Machine-learning estimates, not calculations

monoclinic Pd5B2(201)/rhombohedral PtCoO2(11-20) by estimated r²SCAN+rVV10 → W_sep 2.5 J m⁻²
Sr(111)/CrB-structured NbB(111) stack by estimated r²SCAN+rVV10 (remark: this method has passed no lab check, and failed one on pairs that react) → W_sep 2 J m⁻²